Estimates for ideal, clean interfaces

{"compound": "Ti₆Ge₅ (010) on a MnPt (001) substrate", "method": "ML-estimated r²SCAN+rVV10", "separation work [J/m2]": 3.4}
{"compound": "Ir (100) on an IrSi (011) substrate", "method": "ML-estimated r²SCAN+rVV10", "separation work [J/m2]": 4.5}
{"compound": "Mg (0001) on an InAs (100) substrate", "method": "ML-estimated r²SCAN+rVV10", "remark": "this method failed a lab check: work of separation", "separation work [J/m2]": 1.4}
{"compound": "Fm-3m YSe(100) on Pnma NdScO3(101)", "method": "ML-estimated r²SCAN+rVV10", "remark": "this method failed a lab check: work of separation", "separation work [J/m2]": 1.4}
{"compound": "Ba₂SnO₄ (001) on a K₃As (0001) substrate", "method": "ML-estimated r²SCAN+rVV10", "separation work [J/m2]": 0.4}
{"compound": "NbP (001) on a CaWO₄ (112) substrate", "method": "ML-estimated r²SCAN+rVV10", "remark": "this method failed a lab check: work of separation", "separation work [J/m2]": 1.6}
{"compound": "TiAl (101) on a CoCr₂O₄ (111) substrate", "method": "ML-estimated r²SCAN+rVV10", "remark": "this method failed a lab check: work of separation", "separation work [J/m2]": 3}
{"compound": "Ni(001) on W2C(101) (ζ-Fe2N structure)", "method": "ML-estimated r²SCAN+rVV10", "remark": "this method has passed no lab check, and failed one on pairs that react", "ideal work of separation (W_sep) [J/m2]": 4.5}
{"compound": "Nb (110) on a Nb₃Sn (110) substrate", "method": "ML-estimated r²SCAN+rVV10", "separation work [J/m2]": 4.3}
{"compound": "Pm-3n Nb3Au(100) on P63/mmc AlTi4N3(0001)", "method": "ML-estimated r²SCAN+rVV10", "separation work [J/m2]": 4.7}
{"compound": "Fm-3m Ag(110) on Pm-3n V3Sn(110)", "method": "ML-estimated r²SCAN+rVV10", "separation work [J/m2]": 3.5}
{"compound": "Pb (111) coating on Sr-ended SrMoO₃ (001)", "method": "ML-estimated r²SCAN+rVV10", "remark": "this method has passed no lab check, and failed one on pairs that react", "ideal work of separation (W_sep) [J/m2]": 0.7}
{"compound": "Hf₃Ge₂ (110) on a Lu₂Sn₂O₇ (110) substrate", "method": "ML-estimated r²SCAN+rVV10", "remark": "this method failed a lab check: work of separation", "separation work [J/m2]": 2.9}
{"compound": "Th (111) on a NiSi (111) substrate", "method": "ML-estimated r²SCAN+rVV10", "separation work [J/m2]": 3.7}
{"compound": "Hf₅Al₃N (101̄1) on a CaCl₂ (010) substrate", "method": "ML-estimated r²SCAN+rVV10", "remark": "this method failed a lab check: work of separation", "separation work [J/m2]": 0.7}
{"compound": "I41/amd Sn(100) on P63/mmc Zn(0001)", "method": "ML-estimated r²SCAN+rVV10", "separation work [J/m2]": 0.9}